Properties predicted by machine learning (not calculations).

With ML-r²SCAN, we obtain for aluminum containing dissolved magnesium at 900 kelvin a free energy of segregation to grain boundaries of -0.31 eV.
Calculations on MgNb2GeBr14 (P2/c) with ML-r²SCAN and r²SCAN+rVV10 yield an electronic permittivity of 4.95.